P3121 BeF2(10-10) on Fm-3m Cs2GeF6(111) by ML-r2SCAN+rVV10 with HSE06 band edges -> VBO (BeF$_{2}$ relative to Cs$_{2}$GeF$_{6}$) -1.54 eV
monoclinic Te$_{2}$O$_{5}$(001) on top of monoclinic BiO$_{2}$(100) by ML-r2SCAN+rVV10 with HSE06 band edges -> VBO (Te$_{2}$O$_{5}$ relative to BiO$_{2}$) -1.39 eV
cubic ZnSe(110) on top of cubic RbH(100) by ML-r2SCAN+rVV10 with HSE06 band edges -> VBO (ZnSe relative to RbH) -0.69 eV
R-3m LiCoO2 (0001)/R-3m RbSmO2 (10-14) interface by ML-r2SCAN+rVV10 with HSE06 band edges (remark: 4f levels left out) -> VBO (LiCoO$_{2}$ relative to RbSmO$_{2}$) 0.08 eV
cubic Lu$_{2}$O$_{3}$(100) on top of perovskite KMgH$_{3}$(110), coincidence cell 2 by ML-r2SCAN+rVV10 with HSE06 band edges -> VBO (Lu$_{2}$O$_{3}$ relative to KMgH$_{3}$) -1.19 eV
tetragonal CuGaS$_{2}$(110) on top of cubic Ge(100) by ML-r2SCAN+rVV10 with HSE06 band edges -> VBO (CuGaS$_{2}$ relative to Ge) -1.10 eV
orthorhombic Ca$_{3}$SiO(100) on top of tetragonal Ca$_{4}$As$_{2}$O(001) by ML-r2SCAN+rVV10 with HSE06 band edges -> VBO (Ca$_{3}$SiO relative to Ca$_{4}$As$_{2}$O) 1.71 eV
TiO$_{2}$(100) (P4$_{2}$/mnm) on top of cubic ZnGa$_{2}$O$_{4}$(111) by ML-r2SCAN+rVV10 with HSE06 band edges -> VBO (TiO$_{2}$ relative to ZnGa$_{2}$O$_{4}$) -1.01 eV